{"compound": "V₂Ga₅/GaAs(001) contact", "method": "ML-r2SCAN with HSE06 band edges", "remark": "this method failed a lab check", "Schottky barrier to the conduction band [eV]": 0.64}
{"compound": "TiIr7O16", "space_group": "Immm", "method": "ML-HSE06", "remark": "without LO-TO splitting", "highest phonon wavenumber at q = 0 (without LO–TO splitting) [1/cm]": 763}
{"compound": "cubic Mo(110) on top of tetragonal YVO₄(100)", "method": "ML-r2SCAN+rVV10 with HSE06 band edges", "remark": "this method failed a lab check", "Schottky barrier to the conduction band [eV]": 0.42}
{"compound": "orthorhombic Cu₃Al(001) on top of orthorhombic YF₃(010)", "method": "ML-r2SCAN+rVV10 with HSE06 band edges", "remark": "this method failed a lab check", "Schottky barrier to the conduction band [eV]": 3.39}
{"compound": "single-layer MoS₂ contacted by NbSe₂", "method": "ML-r2SCAN+rVV10 with HSE06 band edges", "remark": "this method failed a lab check", "Schottky barrier to the conduction band [eV]": 1.42}
{"compound": "Na₂RbS₄V", "space_group": "I-42m, No. 121", "system": "(301) facet", "method": "ML-r2SCAN+rVV10", "ionisation energy [eV]": 5.05}
{"compound": "FeCoB glass (atomic ratio Fe:Co:B = 42:17:41)", "method": "ML-r2SCAN", "remark": "a learned potential made the glass", "energy of formation [eV/atom]": -0.04}
{"compound": "C₂I₂K₄Pt", "space_group": "P-1, No. 2", "method": "ML-HSE06", "predicted band gap Eg [eV]": 1.94}